Surrogate-model predictions

Crystal; Symmetry; System; Method; Remark; Result
HfZrO4; Pc; Al on Zr's site next to Cd on Zr's site, an ordered alloy; estimated HSE06; shallow levels aren't counted; -3/-5 thermodynamic level (from VBM) 5.56 eV
monoclinic ZrO2; P21/c; substitutional Cl on the O site immediately neighbouring P at a site normally held by O; ML-estimated HSE06; shallow levels aren't counted; ε(+4/+2) referenced to the valence band edge 2.35 eV
polar orthorhombic HfO2; -; first-neighbour pair formed by C occupying one O site and W substituting for Hf; ML-predicted HSE06; -; fixed-charge binding energy (q = 0) 2.78 eV
3C-silicon carbide; -; migration of the vanadium interstitial, singly positive; ML-r²SCAN; -; migration barrier 2.76 eV
wurtzite GaN; P63mc; Cu_Ga-Cr_i pair; ML-predicted HSE06; -; binding energy of the pair in charge state +2 2.44 eV
alpha-Al2O3; -; Si substituting for Al and one Cu atom in an interstitial position side by side; ML-HSE06; -; binding energy associated with Si_Al(-1) + Cu_i(-1) → Si_Al–Cu_i(-2) 2.17 eV
beta-Ga2O3; -; nearest-neighbour configuration of the Ti_Ga substitutional defect and P at a site normally held by O; ML-HSE06; -; binding energy (positive if they attract) (P_O(+3) + Ti_Ga(+1) → P_O–Ti_Ga(+4)) -0.96 eV
crystalline InGaZnO4, with Ga and Zn ordered in rows; -; Si-on-O substitution immediately neighbouring Nb at a site normally held by Zn; ML-HSE06; shallow levels aren't counted; energy of the +8/+7 transition above the valence band top 0.22 eV
rutile SnO2; P42/mnm; C_Sn-Mg_Sn pair; estimated HSE06; -; fixed-charge binding energy for C_Sn(+1) + Mg_Sn(+1) → C_Sn–Mg_Sn(+2) 1.36 eV
bulk hexagonal BN; -; nearest-neighbor pair of N substituting for B and substitutional Fe on the B sublattice; ML-estimated HSE06; -; pair binding energy (Fe_B(0) + N_B(+1) → Fe_B–N_B(+1)) 1.13 eV
zinc-blende SiGe; F-43m; complex of Pt substituting for Ge and an extra, interstitial Be atom, an ordered alloy; estimated HSE06; -; binding energy for Pt_Ge(-1) + Be_i(0) → Pt_Ge–Be_i(-1) 0.91 eV
hexagonal La2O3; -; C_O substitution next to a C atom at an interstitial site; ML-HSE06; shallow levels aren't counted; E(+8/+6) − E_VBM 1.69 eV
anatase TiO2; I41/amd; nearest-neighbor pair of Mg substituting for Ti and Ca substituting for Ti; ML-predicted HSE06; -; complex binding energy with E_F at the host's own trapped hole's level 0.26 eV
B1 MgO; -; Sn replacing a Mg atom beside N substituting for O; ML-predicted HSE06; shallow levels aren't counted; transition level below conduction band (+1/-1) 1.22 eV
zinc-blende InP; -; nearest-neighbour pair of substitutional Sb on the In site and the As-on-In substitution; estimated HSE06; -; complex binding energy for total charge 0 0.3 eV
α-SnO; P4/nmm; one Si atom in place of a host Sn atom directly beside the Co_i defect; surrogate HSE06; shallow levels aren't counted; ε(+2/+1) − E_V 0.47 eV
zinc-blende GaAs; -; Cl_As-Be_i complex; surrogate HSE06; -; binding energy evaluated at the valence band's top -1.27 eV
wurtzite AlN; -; Ag_Al with a neighbouring V_Al carrying total charge -5; estimated r2SCAN; -; long-range migration barrier 2.34 eV
wurtzite ZnO; P63mc; As_Zn-Na_Zn pair; ML-estimated HSE06; -; binding energy, neutral complex from neutral partners 3.21 eV
alpha-quartz SiO2; -; one Na atom in place of a host Si atom paired with the C-on-Si substitution at nearest-neighbour distance; estimated HSE06; shallow levels aren't counted; transition level above valence band (+1/0) 1.44 eV
2H-MoS2; -; Re on Mo's site next to Ti on Mo's site; ML-predicted HSE06; -; binding energy at E_F = mid-gap 0.84 eV
bixbyite Y2O3; -; Sb-on-Y substitution adjacent to substitutional P on the O site; ML-estimated HSE06; -; binding energy (positive if they attract) (P_O(-1) + Sb_Y(0) → P_O–Sb_Y(-1)) 1.27 eV
Si2N2O; Cmc21; Hf in interstitial configuration with charge +1, orthorhombic; ML-r2SCAN; -; energy barrier for diffusion (excluding formation) 1.07 eV
β-Si3N4; -; single N interstitial adjacent to the O-on-N substitution; ML-predicted HSE06; -; binding energy (positive if they attract) (O_N(-1) + N_i(-1) → O_N–N_i(-2)) 3.99 eV